Estimated by a model fitted to DFT

Within ML-estimated r2SCAN, migration of interstitial sulfur in SiO2 (P3221) (α-quartz, charge +1) is found to have a migration barrier of 0.85 eV.
Br on O's site next to interstitial C in sapphire (Al2O3) was studied in ML-estimated HSE06 (remark: shallow levels aren't counted), where its 0/-1 charge-state transition energy above the VBM equals 4.98 eV.
Na at an interstitial site as a nearest neighbour of the Na_Zn substitutional defect in wurtzite ZnO was studied in estimated HSE06, where its pair binding energy (Na_Zn(-1) + Na_i(+1) → Na_Zn–Na_i(0)) equals 0.74 eV.
Within ML-HSE06, Hf on Al's site next to interstitial K in wurtzite AlN is found to have a binding energy (attraction positive) for Hf_Al(0) + K_i(+1) → Hf_Al–K_i(+1) of 0.42 eV.
Within estimated HSE06, the Co_i-N_i pair in monoclinic ZrO2 is found to have a binding energy of the neutral pair of 2.31 eV.
Within surrogate HSE06, the Hf-on-Ga substitution and the Na_i defect side by side in wurtzite GaN is found to have a binding energy for all-neutral constituents of -0.38 eV.
Within ML-predicted HSE06, Re on Ga's site next to a vacancy of In in InGaZnO4 (P2/m) (an ordered alloy) (remark: shallow levels aren't counted) is found to have a location of ε(+2/+1) above the valence band edge of 0.73 eV.
The K_Ga-Y_In pair in CuAu-I ordered InGaAs2 (P-4m2) (an ordered alloy) was studied in ML-HSE06, where its pair binding energy (K_Ga(-1) + Y_In(0) → K_Ga–Y_In(-1)) equals -0.01 eV.
Within estimated HSE06, interstitial Cu next to interstitial H in zinc-blende BAs (remark: shallow levels aren't counted) is found to have a (+1/0) level measured from the valence band maximum of 0.1 eV.
The Ca_Hf-Co_i complex in monoclinic HfO2 was studied in estimated HSE06 (remark: shallow levels aren't counted), where its thermodynamic charge transition level (0/-1) from the valence band equals 3.34 eV.
The nearest-neighbour pair of an extra H atom between lattice sites and substitutional S on the O site in A-type La2O3 was studied in ML-HSE06, where its fixed-charge binding energy for S_O(+6) + H_i(+1) → S_O–H_i(+7) equals -0.58 eV.
One N atom in an interstitial position as a nearest neighbour of one Y atom in place of a host Ca atom in CaF2 (Fm-3m) was studied in ML-estimated HSE06, where its pair binding energy for a Fermi level at mid-gap equals 0.91 eV.